Properties predicted by machine learning for materials that may not exist (not calculations)

* Rh7Ge (space group Fm-3m): ML-DFT-r2SCAN v<sub>F</sub>,rms 5.06 ×10⁵ m/s
* MgAl<sub>2</sub>Bi (space group P4/mmm, #123): ML-DFT-r2SCAN v<sub>F</sub>,rms 11.8 ×10⁵ m/s
* Zr<sub>6</sub>Ni<sub>7</sub>BiP<sub>4</sub> (space group P1, #1): ML-DFT-r2SCAN v<sub>F</sub>,rms 1.90 ×10⁵ m/s
* Ca<sub>3</sub>YMg<sub>2</sub>C<sub>6</sub>P<sub>4</sub> (space group P3m1, #156): ML-DFT-r2SCAN v<sub>F</sub>,rms 5.11 ×10⁵ m/s
* CuNi3 (space group I4/mmm): ML-DFT-r2SCAN v<sub>F</sub>,rms 4.27 ×10⁵ m/s
* CoRh<sub>2</sub>Pd<sub>3</sub> (space group Pmmn, #59): ML-DFT-r2SCAN v<sub>F</sub>,rms 3.67 ×10⁵ m/s
* Sr2Ag3Ge2 (space group C2/m): ML-DFT-r2SCAN v<sub>F</sub>,rms 5.47 ×10⁵ m/s
* ZrTe<sub>4</sub>Al (space group C2/c, #15): ML-DFT-r2SCAN v<sub>F</sub>,rms 4.10 ×10⁵ m/s
* TaSc<sub>2</sub>Au<sub>6</sub> (space group C2/m, #12): ML-DFT-r2SCAN v<sub>F</sub>,rms 3.89 ×10⁵ m/s
* La4AgCu3 (space group Pmm2): ML-DFT-r2SCAN v<sub>F</sub>,rms 3.59 ×10⁵ m/s
* TmIr<sub>4</sub>Ru (space group R3, #146): ML-DFT-r2SCAN v<sub>F</sub>,rms 2.58 ×10⁵ m/s
* EuMn4P12 (space group P1): ML-DFT-r2SCAN v<sub>F</sub>,rms 1.34 ×10⁵ m/s
* Ti<sub>2</sub>PdIn (space group R-3m, #166): ML-DFT-r2SCAN v<sub>F</sub>,rms 3.77 ×10⁵ m/s
* Sr<sub>4</sub>LaSc<sub>4</sub>Bi<sub>3</sub>Se<sub>4</sub> (space group Cmcm, #63): ML-r2SCAN+rVV10 v<sub>F</sub>,rms 2.77 ×10⁵ m/s
* manganese aluminum (space group P4/m, #83): ML-DFT-r2SCAN v<sub>F</sub>,rms 3.75 ×10⁵ m/s
* Ca4YO5 (space group I4/mmm): ML-DFT-r2SCAN v<sub>F</sub>,rms 6.38 ×10⁵ m/s